Surrogate-model predictions

{"formula": "monoclinic HfO2", "sg": "P21/c", "case": "As on O's site next to F on O's site", "xc": "ML-predicted DFT-HSE06", "binding energy for Fermi energy at mid-gap (positive means attraction) [eV]": 0.57}
{"formula": "3C-SiC", "sg": "F4̄3m", "case": "migration of the I_Si–Vac_Si pair, 1+ charge state", "xc": "ML-estimated DFT-r2SCAN", "migration barrier [eV]": 5.76}